These calculated values have been blurred a little, so none is exact

* germanium, 1NN complex of a single Sb atom replacing Ge with an extra F atom between lattice sites: approximate HSE06 Fermi-level-dependent binding energy at the valence band's top 0.29 eV